Predictions of a model fitted to DFT:

Calculations on a film of trigonal MgAl2C2(10-11) on cubic KCl(100) with ML-r2SCAN+rVV10 with HSE06 band edges yield a VBO (MgAl2C2 − KCl) of 4.42 eV.

Calculations on a film of cuprite Cu2O(111) on hexagonal Al5C3N(0001) with ML-r2SCAN+rVV10 with HSE06 band edges yield a VBO (Cu2O − Al5C3N) of 0.09 eV.

With ML-r2SCAN+rVV10 with HSE06 band edges, we obtain for Cmcm CsCuO(110) on P63/mmc WSe2(0001) a VBO (CsCuO − WSe2) of 0.72 eV.

With ML-r2SCAN+rVV10 with HSE06 band edges, we obtain for Pm-3m SrZrO3(100) on Ia-3 Sc2O3(110) a VBO (SrZrO3 − Sc2O3) of 0.38 eV.

With ML-r2SCAN+rVV10 with HSE06 band edges, we obtain for C2/m BaBiO3(111) on P4/nmm NdOCl(001) (remark: 4f levels left out) a VBO (BaBiO3 − NdOCl) of 1.91 eV.

With ML-r2SCAN+rVV10 with HSE06 band edges, we obtain for R-3m RbNdS2(10-14) on P-4m2 InGaAs2(100) [zincblende (110)], fit 2 (remark: 4f levels left out) a VBO (RbNdS2 − InGaAs2) of -1.53 eV.

Calculations on a film of hexagonal CaIn2P2(0001) on cubic SrTiO3(110) with ML-r2SCAN+rVV10 with HSE06 band edges yield a VBO (CaIn2P2 − SrTiO3) of 2.96 eV.

Calculations on a film of cubic GaAs(110) on cubic In2O3(100) with ML-r2SCAN+rVV10 with HSE06 band edges yield a VBO (GaAs − In2O3) of 2.53 eV.

With ML-r2SCAN+rVV10 with HSE06 band edges, we obtain for Cmc21 Sr2Nb2O7(010) on P63/mmc MoSe2(0001) a VBO (Sr2Nb2O7 − MoSe2) of -2.27 eV.

With ML-r2SCAN+rVV10 with HSE06 band edges, we obtain for C2/m Ga2O3(100) on P-4m2 InGaSb2(001) [zincblende (100)] a VBO (Ga2O3 − InGaSb2) of -3.93 eV.

With ML-r2SCAN+rVV10 with HSE06 band edges, we obtain for a film of trigonal CaMg2N2(10-11) on tetragonal CuInSe2(110) a VBO (CaMg2N2 − CuInSe2) of -0.10 eV.

With ML-r2SCAN+rVV10 with HSE06 band edges, we obtain for a film of monoclinic La2Si2O7(011) on cubic Rb2O(111) a VBO (La2Si2O7 − Rb2O) of -1.91 eV.

Calculations on a film of rhombohedral LaAlO3(01-12) on rhombohedral CaCN2(11-20) with ML-r2SCAN+rVV10 with HSE06 band edges yield a VBO (LaAlO3 − CaCN2) of -0.53 eV.

With ML-r2SCAN+rVV10 with HSE06 band edges, we obtain for a film of cubic AgBr(100) on tetragonal Sr3SiO5(101) a VBO (AgBr − Sr3SiO5) of 0.62 eV.

Calculations on P-62m NaO(0001) on P42/mnm TiO2(100) with ML-r2SCAN+rVV10 with HSE06 band edges yield a VBO (NaO − TiO2) of 1.17 eV.

With ML-r2SCAN+rVV10 with HSE06 band edges, we obtain for a film of rock-salt KF(100) on monoclinic HfZrO4(001) [ferroelectric hafnia (100)] a VBO (KF − HfZrO4) of -1.89 eV.

Calculations on R3m ZrCl2(0001) on P-3m1 Ge2Sb2Te5(0001) with ML-r2SCAN+rVV10 with HSE06 band edges yield a VBO (ZrCl2 − Ge2Sb2Te5) of 0.03 eV.

Calculations on a film of hexagonal LaSeF(10-10) on cubic GaP(110) with ML-r2SCAN+rVV10 with HSE06 band edges yield a VBO (LaSeF − GaP) of -0.59 eV.

With ML-r2SCAN+rVV10 with HSE06 band edges, we obtain for a film of half-Heusler VFeSb(110) on cubic LaAlO3(110) a VBO (VFeSb − LaAlO3) of 3.33 eV.

Calculations on a film of monoclinic LuTaO4(010) on monoclinic Ga2O3(100) with ML-r2SCAN+rVV10 with HSE06 band edges yield a VBO (LuTaO4 − Ga2O3) of -0.59 eV.

With ML-r2SCAN+rVV10 with HSE06 band edges, we obtain for a film of cubic NaBr(100) on tetragonal SnO2(100) a VBO (NaBr − SnO2) of 1.30 eV.

Calculations on a film of antifluorite Na2O(111) on rhombohedral ScBO3(10-11) with ML-r2SCAN+rVV10 with HSE06 band edges yield a VBO (Na2O − ScBO3) of 1.82 eV.

With ML-r2SCAN+rVV10 with HSE06 band edges, we obtain for a film of tetragonal Rb2HgO2(001) on cubic NaCl(110) a VBO (Rb2HgO2 − NaCl) of 2.10 eV.

Calculations on a film of monoclinic YNbO4(010) on tetragonal SrO2(001) with ML-r2SCAN+rVV10 with HSE06 band edges yield a VBO (YNbO4 − SrO2) of -1.68 eV.

Calculations on Fm-3m MnO(100) on I-43m Ca4Al6O13(100) with ML-r2SCAN+rVV10 with HSE06 band edges yield a VBO (MnO − Ca4Al6O13) of 2.32 eV.

With ML-r2SCAN+rVV10 with HSE06 band edges, we obtain for a film of α-CdP2(100) on hexagonal SrAs(10-10) a VBO (CdP2 − SrAs) of -0.63 eV.

With ML-r2SCAN+rVV10 with HSE06 band edges, we obtain for Pbam PbZrO3(100) on F-43m HoNiSb(110) (remark: 4f levels left out) a VBO (PbZrO3 − HoNiSb) of -2.00 eV.

Calculations on a film of trigonal ZrSe2(0001) on zircon-type TaBO4(110) with ML-r2SCAN+rVV10 with HSE06 band edges yield a VBO (ZrSe2 − TaBO4) of 3.68 eV.

Calculations on a film of rock-salt KF(100) on cubic CdTe(110), lattice match 2 with ML-r2SCAN+rVV10 with HSE06 band edges yield a VBO (KF − CdTe) of -3.74 eV.

With ML-r2SCAN+rVV10 with HSE06 band edges, we obtain for Fm-3m Na2Te(111) on Fm-3m SrO(100) a VBO (Na2Te − SrO) of 0.94 eV.

Calculations on a film of hexagonal CdS(0001)A on orthorhombic Rb2PtS2(011) with ML-r2SCAN+rVV10 with HSE06 band edges yield a VBO (CdS − Rb2PtS2) of -0.93 eV.

Calculations on a film of orthorhombic SrCaSn(001) on cubic KCl(100) with ML-r2SCAN+rVV10 with HSE06 band edges yield a VBO (SrCaSn − KCl) of 5.68 eV.